{"compound": "monoclinic Sn2Pd2Sr3", "space_group": "No. 12", "method": "ML-r²SCAN", "R at λ = 650 nm [%]": 50.9}
{"compound": "triclinic Pd2Ni2Cu3Mn2", "space_group": "No. 2", "method": "ML-r²SCAN", "R at λ = 650 nm [%]": 60.4}
{"compound": "orthorhombic In4ZnZr", "space_group": "No. 72", "method": "ML-r²SCAN", "R at λ = 650 nm [%]": 64.1}
{"compound": "tetragonal RhSc2La", "space_group": "No. 123", "method": "ML-r²SCAN", "R at λ = 650 nm [%]": 60.6}
{"compound": "orthorhombic GaMg2Au3", "space_group": "No. 71", "method": "ML-r²SCAN", "R at λ = 650 nm [%]": 79.0}
{"compound": "BaCaRh2In", "space_group": "Imm2", "method": "ML-r²SCAN", "R at λ = 650 nm [%]": 50.5}
{"compound": "Ca2LuTl2Si2Ir4Rh", "space_group": "Imma", "method": "ML-r²SCAN", "R at λ = 650 nm [%]": 54.2}
{"compound": "Sc4Nb5C4N5", "space_group": "P63mc", "method": "ML-r²SCAN", "R at λ = 650 nm [%]": 47.8}
{"compound": "orthorhombic Pd4ZrGa2Si4", "space_group": "No. 71", "method": "ML-r²SCAN", "R at λ = 650 nm [%]": 53.3}
{"compound": "orthorhombic Sr3Li2N6", "space_group": "No. 51", "method": "ML-r²SCAN", "R at λ = 650 nm [%]": 52.0}
{"compound": "orthorhombic Pt2TiHf", "space_group": "No. 38", "method": "ML-r²SCAN", "R at λ = 650 nm [%]": 55.6}
{"compound": "trigonal InRhPdCa", "space_group": "No. 164", "method": "ML-r²SCAN", "R at λ = 650 nm [%]": 58.0}
{"compound": "monoclinic ZrHf7Te8S8", "space_group": "No. 10", "method": "ML-r²SCAN+rVV10", "R at λ = 650 nm [%]": 42.0}
{"compound": "cubic GaMoFe2", "space_group": "No. 225", "method": "ML-r²SCAN", "R at λ = 650 nm [%]": 55.9}
{"compound": "orthorhombic Ru3Fe4Zn2Sc2Y", "space_group": "No. 65", "method": "ML-r²SCAN", "R at λ = 650 nm [%]": 58.7}
{"compound": "tetragonal Mn2NbAs2", "space_group": "No. 139", "method": "ML-r²SCAN", "R at λ = 650 nm [%]": 53.5}